# Surrogate-model predictions for materials that may not exist (not first-principles results)

* ZrAl3/ZnO(0001): ML-r2SCAN with HSE06 band edges (remark: this method failed a lab check) electron barrier -0.76 eV
* SnMgSr6Se8 in P312, no. 149, Sb substituting for Sr: ML-HSE06 (remark: further charges may be stable) transition level above valence band (0/-1) 1.34 eV
* KI(110) (Fm-3m)/ZnS(100) (F-43m): ML-r2SCAN+rVV10 with HSE06 band edges valence offset (film less substrate) -0.51 eV
* TiCoRhAl in F-43m: ML-r2SCAN bulk modulus 190 GPa
* Ga2Bi4S9 in P-3c1, no. 165, S on the Bi site, at the allowed chemical potentials that minimize its formation energy: ML-r2SCAN+rVV10 with HSE06 band edges (remark: further charges may be stable) formation energy with Fermi level in mid gap 0.82 eV
* WCr5Sc4O24 in Cmm2, no. 35: ML-r2SCAN electronic permittivity by r2SCAN 3.62
* RbScTe2 in R-3m, (0001) surface: ML-r2SCAN surface energy 0.41 J/m2
* MgNb2O6 in Pbcn, interstitial H: ML-r2SCAN with HSE06 band edges (remark: further charges may be stable) transition level above valence band (+1/0) 4.17 eV